Rough figures, taken from calculations and perturbed at random.

For the E(2−/3−) - E<sub>VBM</sub> for the C-H pair (C<sub>Al</sub>–H<sub>i</sub>) in α-Al<sub>2</sub>O<sub>3</sub> (R-3c) (remark: C_Al–H_i(-2) has rearranged away from the named sites; the host may rearrange around C_Al–H_i(-3)), the approximate DFT (r2SCAN) value is about 5.55 eV.
Entry for a Σ5(310) grain boundary in Cu with substitutional O at the loose site: approximate DFT (r2SCAN) E<sub>seg</sub> per defect = -1.16 eV.
The approximate hybrid DFT (HSE06) functional places the pairing energy (positive if bound) for neutral defects for the Sn-H pair (Sn<sub>Ge</sub>–H<sub>i</sub>) in zinc-blende Si<sub>0.5</sub>Ge<sub>0.5</sub> (an ordered alloy) (remark: Sn_Ge(0) can rearrange into a lower defect) at 0.2 eV.
The E(−/3−) - E<sub>VBM</sub> for the Ca-Sc pair (Ca<sub>Hf</sub>–Sc<sub>Hf</sub>) in monoclinic HfO<sub>2</sub> (remark: the host may rearrange around Ca_Hf–Sc_Hf(-1)), according to approximate PBE0, is about 2.19 eV.
